Approximate values: calculated results with some random noise added.

Next is the Ca–vacancy pair moving on the Mg sublattice in MgO (Fm-3m, rock-salt, -2 charge state), where approximate r2SCAN puts the max. ETS over solute jumps at about 2.25 eV.
Property: metastable transition level ε(1-/2-) measured from the VBM; system: a H–F defect pair (H(i)–F(O)) in low quartz (SiO2); approximate r2SCAN value: 5.54 eV.
For a Mg–As defect pair (MgSi–AsSi) in 4H-SiC, approximate HSE06 gives the binding energy (isolated defects minus complex) for neutral defects as 2.44 eV.
As for interstitial Pd diffusion in TiO2 (P4_2/mnm, rutile, +2 charge state), the upper limit of the migration energy for three-dimensional diffusion with approximate r2SCAN comes out at 1.80 eV.
Question: For interstitial Mn diffusion in HfO2 (P2_1/c, monoclinic, +3 charge state, unpaired electrons: 4), what is the ΔEm for migration in the (1 0 0) plane in approximate HSE06? Answer: about 3.41 eV.
The short answer is that the approximate r2SCAN migration barrier in all three dimensions for interstitial Pt diffusion in BAs (F-43m, zinc-blende, neutral) is about 1.1 eV.
System: a P–C defect pair (PSi–CSi) in zinc-blende Si0.5Ge0.5 (ordered alloy structure) (remark: C_Si–P_Si(+1) can rearrange into a lower defect; C_Si(0) can rearrange into a lower defect; P_Si(+1) can rearrange into a lower defect); functional: approximate HSE06; binding energy (isolated defects minus complex) for Fermi energy at mid-gap: -0.15 eV.
The table lists the approximate r2SCAN+rVV10 unrelaxed work of separation W_sep for 1L-WS2 contacted by Pb(110) as 0.6 J/m^2.
For a vacancy of Ga next to a vacancy of N in wurtzite GaN (P63mc) (remark: a lower state of v_Ga–v_N(+2) may be missing), approximate r2SCAN gives the transition level ε(2+/1+) measured from the VBM as 0.36 eV.
